Predictions of a model fitted to DFT (not simulated directly).

Calculations on MgSO4 (Pnma, No. 62) with ML-r2SCAN meta-GGA yield an electron mass parallel to the c-axis of 0.54 m_0. With ML-r2SCAN+U, we obtain for RaTaB2O6 (R-3, No. 148) an electron mass parallel to the c-axis of 5.0 m_0. With ML-r2SCAN meta-GGA, we obtain for Mg11PbTe12 (P3m1, No. 156) an electron mass parallel to the c-axis of 1.43 m_0. Calculations on Mg4RbSb3 (R-3, No. 148) with ML-r2SCAN+rVV10 yield an electron mass parallel to the c-axis of 0.71 m_0.